Machine-learning estimates for possibly hypothetical materials

At the ML-r²SCAN+U level, Ba₄Mn₃HfO₁₂ (space group R3̄m, no. 166) (remark: without LO-TO splitting) shows a top zone-centre optical mode of 771 cm-1.
According to ML-r²SCAN, Na₃In₃TcO₈ (space group R3̄m, no. 166) (remark: without LO-TO splitting) has a top zone-centre optical mode of 586 cm-1.
According to ML-r²SCAN, CaPtTeO₆ (space group P4₂nm, no. 102) (remark: without LO-TO splitting) has a top zone-centre optical mode of 769 cm-1.
According to ML-r²SCAN+U, Na₆RaCaFe₄(PO₄)₆ (space group R3̄, no. 148) (remark: without LO-TO splitting) has a top zone-centre optical mode of 1144 cm-1.